Estimates for ideal, clean interfaces

* tetragonal BaTiO₃(110) covered by orthorhombic BaZnF₄(010): ML-r2SCAN+rVV10 W_sep 0.99 J/m^2
* trigonal Ti₃O(0001) covered by fcc Cu(111): ML-r2SCAN+rVV10 W_sep 4.06 J/m^2
* bcc Ra(110) covered by β-W(111): ML-r2SCAN+rVV10 W_sep 1.95 J/m^2
* body-centered tetragonal In(001) covered by cubic CoSi₂(110): ML-r2SCAN+rVV10 W_sep 1.8 J/m^2
* P42/mnm RuO2(110) on P213 FeSi(100): ML-r2SCAN+rVV10 (remark: this method failed a lab check: work of separation) W_sep 2.92 J/m^2
* film of Mg(0001) on Mg-terminated KMgF₃(001): ML-r2SCAN+rVV10 (remark: this method failed a lab check: a work of adhesion's change between two substrates) W_sep 0.35 J/m^2
* Pm-3m HoMg(110) on Pnma Ru2Si(010): ML-r2SCAN+rVV10 W_sep 3.58 J/m^2
* cubic HfO₂(111) covered by tetragonal PbF₄(001): ML-r2SCAN+rVV10 W_sep 0.69 J/m^2
* cubic TmAu(111) covered by cubic YH₂(111): ML-r2SCAN+rVV10 W_sep 1.66 J/m^2
* monoclinic Ag₂SiS₃(001) covered by trigonal Ni₂In₃(011̄1): ML-r2SCAN+rVV10 (remark: this method failed a lab check: work of separation) W_sep 0.98 J/m^2
* orthorhombic TlI(111) covered by cubic ZnSe(110): ML-r2SCAN+rVV10 W_sep 0.43 J/m^2
* tetragonal PbClF(001) covered by spinel Co₃O₄(100): ML-r2SCAN+rVV10 W_sep 0.89 J/m^2
* cubic SrTl(111) covered by cubic V₃Ge(111): ML-r2SCAN+rVV10 W_sep 2.1 J/m^2
* bcc Nb(111) covered by hexagonal AuSn(101̄1): ML-r2SCAN+rVV10 W_sep 3.41 J/m^2
* tetragonal CuAl₂(101) covered by tetragonal MoO₂(100): ML-r2SCAN+rVV10 W_sep 2 J/m^2
* cubic RbH(100) covered by orthorhombic SrHfO₃(010): ML-r2SCAN+rVV10 W_sep 1.63 J/m^2
* scheelite CaWO₄(101) covered by hexagonal Pd₂Si(101̄0): ML-r2SCAN+rVV10 (remark: this method failed a lab check: work of separation) W_sep 0.71 J/m^2
* P42/mnm Ti2N(210) on I4/mmm TaNi2(001): ML-r2SCAN+rVV10 W_sep 4.09 J/m^2
* Pm-3m ThRh3(100) on Pm-3m FeCo(110): ML-r2SCAN+rVV10 W_sep 4.36 J/m^2
* hexagonal ScAl₃C₃(0001) covered by chalcopyrite CuBS₂(101): ML-r2SCAN+rVV10 W_sep 2.5 J/m^2
* pyrochlore La₂Zr₂O₇(110) covered by CsCl-type YbIn(110): ML-r2SCAN+rVV10 (remark: this method failed a lab check: work of separation) W_sep 1.08 J/m^2
* P63/mmc Sr(10-11) on Im-3m Mo(111): ML-r2SCAN+rVV10 W_sep 2.3 J/m^2
* Sb(0001) on SiO2(100) (rutile structure): ML-r2SCAN+rVV10 (remark: this method failed a lab check: a work of adhesion's change between two substrates) W_sep 0.24 J/m^2
* hexagonal Sc₂O₂S(0001) covered by cubic BaSnO₃(100): ML-r2SCAN+rVV10 W_sep 1.6 J/m^2